Properties predicted by machine learning (not simulated directly):

ML-r2SCAN+rVV10 gives SnRhAuSe3 [Cmcm] a plasma frequency of 2.21 eV.

ML-HSE06+SOC gives Al0.0625Ga0.9375As0.1875Sb0.8125/In0.6875Al0.25Ga0.0625As0.5P0.5 on InP(001) (remark: this method failed a lab check) a hole barrier from the first layer into the second of 0.99 eV.

ML-r2SCAN and r2SCAN+rVV10 predicts that In2CaTe4 [Cccm] has an electronic permittivity of 8.8.

ML-HSE06 hybrid DFT gives Mn4Ti3Mg2O12 [Pnma] an electronic permittivity of 4.30.

ML-r2SCAN+rVV10 predicts that 2L-TaPd2S2 (remark: this method failed a lab check) has a work of separation of 0.409 J/m².

ML-r2SCAN with HSE06 band edges predicts that a chlorine atom occupying an oxygen lattice site in barium molybdate [I41/a] (at the allowed chemical potentials that minimize its formation energy) (remark: further charges may be stable) has a formation energy with Fermi level in mid gap of 1.11 eV.

ML-r2SCAN+rVV10 with HSE06 band edges gives Cmcm ScGe2(010) on an I4/mmm Sr4P2O(001) substrate (remark: this method failed a lab check) an electron barrier of 0.74 eV.

ML-r2SCAN meta-GGA gives TiCoIn [P-62m] a plasma frequency of 1.66 eV.